SrMgO2 (I41/amd)
functional: ML-r2SCAN
remark: without LO-TO splitting
highest Γ-point phonon frequency: 499 cm-1

Mg30NiPbO32 (P4/mmm)
functional: ML-r2SCAN+U
remark: without LO-TO splitting
highest Γ-point phonon frequency: 637 cm-1

GaAgGeTeSe3 (I-4)
functional: ML-r2SCAN
remark: without LO-TO splitting
highest Γ-point phonon frequency: 264 cm-1

CsLaMnCl6 (P312)
functional: ML-r2SCAN+U+rVV10
remark: without LO-TO splitting
highest Γ-point phonon frequency: 266 cm-1

Sr2ScRuO6 (P21/c)
functional: ML-r2SCANh
remark: without LO-TO splitting
highest Γ-point phonon frequency: 806 cm-1

Y2PdO4 (P31c)
functional: ML-r2SCAN
remark: without LO-TO splitting
highest Γ-point phonon frequency: 611 cm-1

Pb3MnTe4 (Pm-3m)
functional: ML-r2SCAN+rVV10
remark: without LO-TO splitting
highest Γ-point phonon frequency: 115 cm-1

TiPt3 (P63/mmc)
functional: ML-r2SCAN
remark: without LO-TO splitting
highest Γ-point phonon frequency: 226 cm-1

As5Si11 (P1)
functional: ML-r2SCAN
remark: without LO-TO splitting
highest Γ-point phonon frequency: 496 cm-1

ScNb2AlGe2O12 (P-1)
functional: ML-r2SCAN
remark: without LO-TO splitting
highest Γ-point phonon frequency: 862 cm-1

Ba2LaAlTe5 (Cmc21)
functional: ML-r2SCAN+rVV10
remark: without LO-TO splitting
highest Γ-point phonon frequency: 340 cm-1

KAg2FeV2O8 (P-3)
functional: ML-r2SCAN+U
remark: without LO-TO splitting
highest Γ-point phonon frequency: 922 cm-1

NaScTiO4 (Pmc21)
functional: ML-r2SCAN
remark: without LO-TO splitting
highest Γ-point phonon frequency: 778 cm-1

LiMn2InSe4 (I-42m)
functional: ML-r2SCAN+rVV10
remark: without LO-TO splitting
highest Γ-point phonon frequency: 311 cm-1

Li6EuTa7O22 (I222)
functional: ML-HSE06
remark: without LO-TO splitting
highest Γ-point phonon frequency: 916 cm-1

MnZnIn2H3C3O9 (C2/c)
functional: ML-r2SCAN+U+rVV10
remark: without LO-TO splitting
highest Γ-point phonon frequency: 3336 cm-1

Cd3Pb2Se5 (P63mc)
functional: ML-r2SCAN
remark: without LO-TO splitting
highest Γ-point phonon frequency: 179 cm-1

thallium lead iodide (Cmcm)
functional: ML-r2SCAN+rVV10
remark: without LO-TO splitting
highest Γ-point phonon frequency: 118 cm-1

Bi2O(CN2)2 (P21/c)
functional: ML-r2SCAN
remark: without LO-TO splitting
highest Γ-point phonon frequency: 2010 cm-1

Ba5Na3Zr3Nb2F33 (Fmmm)
functional: ML-r2SCAN
remark: without LO-TO splitting
highest Γ-point phonon frequency: 606 cm-1

Zn2W3O8 (P63mc)
functional: ML-r2SCAN+U
remark: without LO-TO splitting
highest Γ-point phonon frequency: 848 cm-1

AgScSeO (R3m)
functional: ML-r2SCAN
remark: without LO-TO splitting
highest Γ-point phonon frequency: 499 cm-1

MgBi16Pd4Au3 (P31m)
functional: ML-r2SCAN
remark: without LO-TO splitting
highest Γ-point phonon frequency: 176 cm-1

Mg3Nb2Mn18 (Fd-3m)
functional: ML-r2SCAN
remark: without LO-TO splitting
highest Γ-point phonon frequency: 318 cm-1

Hf12Nb4C3N (Im-3m)
functional: ML-r2SCAN
remark: without LO-TO splitting
highest Γ-point phonon frequency: 627 cm-1

BaTiNiAs2 (I-4m2)
functional: ML-HSEsol
remark: without LO-TO splitting
highest Γ-point phonon frequency: 313 cm-1

potassium antimonide (Fm-3m)
functional: ML-r2SCAN+rVV10
remark: without LO-TO splitting
highest Γ-point phonon frequency: 116 cm-1

SrCu4O8 (R-3m)
functional: ML-r2SCAN
remark: without LO-TO splitting
highest Γ-point phonon frequency: 677 cm-1

Sr2In2CoRhO8 (P1)
functional: ML-r2SCAN
remark: without LO-TO splitting
highest Γ-point phonon frequency: 662 cm-1

Ti4CuC3 (P63/mmc)
functional: ML-r2SCAN
remark: without LO-TO splitting
highest Γ-point phonon frequency: 674 cm-1

Gd8Lu7IrO24 (P-1)
functional: ML-r2SCAN
remark: without LO-TO splitting
highest Γ-point phonon frequency: 650 cm-1

PrBiO3 (R3c)
functional: ML-r2SCAN0
remark: without LO-TO splitting
highest Γ-point phonon frequency: 608 cm-1